Estimates, from a fitted model

# ML-estimated Young's modulus [GPa]; ML-estimated volume per atom [Å³]
LaSi2N2, 196 15.1
Mg-Ir-Pd compound Mg3Ir0.3Pd0.7, 74 19.3
yttrium lithium ytterbium germanide (Y8Li3Yb3Ge9), 108 23
europium zinc telluride (EuZn3Te4) (space group R3m, rhombohedral), 47.8 30
Pd-Rh compound Pd13Rh9, 224 14.3
Ta-Co compound Ta0.1Co0.9, 235 11.7
H4HfC4N, 42.8 10.5
Cu3Si, 167 11.9
In-Cu compound InCu3, 102 13.9
ZrZnSb2Pt2, 124 21
zirconium niobium carbide (Zr0.3Nb0.7C), 467 11.5
YOGe, 125 17.7
YbTc2, 118 17.9
Ga-La-Ni compound Ga5LaNi, 123 18.4
copper bismuth platinum selenide (CuBiPtSe), 52 21
NdRh2B2C, 164 12.6